formula  space group  theory  remark  estimated energy band gap [eV]
Ag2Ba2Fr2S2Se7Tb2  #5  ML-HSE06  4f levels left out  1.35
BaCl16Sr7  #2  ML-HSE06  -  6.68
Mo2O5PrRa  #123  ML-HSE06  4f levels left out  0.00
AgF6Fr2Lu  #225  ML-HSE06  -  5.18
As3Ba3N6Re2Tc4  #139  ML-HSE06  -  0.00
Ba2S5TeZn  #160  ML-HSE06  -  1.25
TeCl2 (tellurium dichloride)  #225  ML-HSE06  -  1.66
Ag2SSe3SnZn  #115  ML-G0W0 with spin-orbit coupling  -  0.70